formula, symmetry, system, method, result
Mg2MnAl3S8, Cc, (20-3) surface, ML-RPBE, ΔE_ads(CO) at the RPBE level -0.50 eV
La(OH)Br2, P21/m, (001) surface, ML-r2SCAN+rVV10, ionization energy 7.53 eV